These calculated values have been blurred a little, so none is exact.

For the CBM of ZrSeS relative to PdSe2 for 1L-ZrSeS/1L-PdSe2, the approximate r²SCAN+rVV10 with HSE06 band edges value is -1.2 eV.
In approximate r²SCAN+rVV10 with HSE06 band edges, the VBM of ZrS3 relative to In2Se3-tet associated with 1L-In2Se3-tet/1L-ZrS3 (remark: this method failed a lab check: barrier for holes) is about -1.4 eV.
Approximate HSE06 + SOC puts the segregation energy relative to the bulk for sample 2 of Si0.5Ge0.5 contacted by amorphous Ti0.50(Si,Ge)0.50 with the Si atom at site 1 of plane 3 (adjacent to 2 Ge and 2 Si) replaced by P at about -0.91 eV.
With approximate HSE06 + SOC, the CBM of GaAs0.9375Sb0.0625 relative to Al0.3125Ga0.6875As for AlxGa1−xAs (x = 0.3125)/GaAs1−xSbx (x = 0.0625), coherently strained to (001)-oriented GaAs is -0.60 eV.
System: F-43m ZnTe(100)/Fm-3m RbH(100); functional: approximate r²SCAN+rVV10 with HSE06 band edges; CBM of ZnTe relative to RbH: about -0.2 eV.
With exchange and correlation described by approximate HSE, the Eb (positive means attraction) for Fermi energy at mid-gap for a Mg atom occupying an Al lattice site complexed with a Ca atom occupying an Al lattice site (Mg_Al–Ca_Al) in AlN (aluminum nitride) is about -0.84 eV.
Note on the O vacancy complexed with a Li atom occupying a Zn lattice site (V_O–Li_Zn) in InGaZnO4 (IGZO) (P2/m, ordered alloy): Eb (positive means attraction) for neutral pair from neutral constituents with approximate HSE is about 2.29 eV.
In the case of the Pm-3n Nb3Sn(110)/Pnnm PtO2(010) interface (remark: this method failed a lab check: a barrier's change between two metals on one substrate), the p-SBH from approximate r²SCAN+rVV10 with HSE06 band edges is about 1.99 eV.
The approximate r²SCAN barrier to long-range migration in three dimensions for Mn migration by the interstitial mechanism in SiC (F-43m, 3C, charge +2, unpaired electrons: 5) is 2.48 eV.
With exchange and correlation described by approximate HSE, the Eb (positive means attraction) for (Ga_As–Si_As)^0 formed from Ga_As^+ + Si_As^- for a Si atom occupying an As lattice site complexed with a Ga-on-As antisite defect (Si_As–Ga_As) in GaAs (gallium arsenide) is about 0.6 eV.
